Output of a DFT surrogate for real and hypothetical materials:

[ML-r2SCAN+rVV10] Mg5Al10Se12Te8 (space group I-42m): energy of cohesion = 3.8 eV per atom
[ML-r2SCAN+rVV10] Cs2AuH2Fe (space group P4/mmm): energy of cohesion = 2.6 eV per atom
[ML-r²SCAN] LaY4Mn3Cu12Ag2 (space group Pmm2): energy of cohesion = 4.0 eV per atom
[ML-r²SCAN] SrOCuNi (space group R3m): energy of cohesion = 4.3 eV per atom
[ML-r2SCAN+rVV10] LiTl4In5Se10 (space group C2/c): energy of cohesion = 3.3 eV per atom
[ML-r²SCAN] Sc4SnN2Po (space group P-6m2): energy of cohesion = 5.2 eV per atom
[ML-r²SCAN] Ca36Bi12N11 (space group P4/mmm): energy of cohesion = 3.7 eV per atom
[ML-r²SCAN] ZnGa2GeP4 (space group P-42m): energy of cohesion = 3.5 eV per atom
[ML-r2SCAN+rVV10] TlGa2I3 (space group P21/m): energy of cohesion = 2.6 eV per atom
[ML-r²SCAN] Y2RhIn (space group P4/mmm): energy of cohesion = 4.8 eV per atom
[ML-r²SCAN] Mn2AlV4Cu3Ni6 (space group P4_2/m): energy of cohesion = 4.5 eV per atom
[ML-r²SCAN] Dy3GaS6 (space group R3): energy of cohesion = 5.2 eV per atom
[ML-r²SCAN] K7SrGd2B15O30 (space group R32): energy of cohesion = 6.3 eV per atom
[ML-r²SCAN] Ta3Cu2Ba3 (space group P-62m): energy of cohesion = 4.3 eV per atom
[ML-r²SCAN] SrGa2Al3TaO11 (space group P6_3mc): energy of cohesion = 6.1 eV per atom
[ML-r²SCAN] La3Rh2In4 (space group P-6): energy of cohesion = 4.4 eV per atom